{"compound": "SrMg₂As₂O₈", "space_group": "R3̄", "method": "ML-DFT (r2SCAN)", "highest phonon frequency [cm-1]": 922}
{"compound": "Tb(OH)₂Cl", "space_group": "P2₁/m", "method": "ML-r2SCAN+rVV10", "highest phonon frequency [cm-1]": 3768}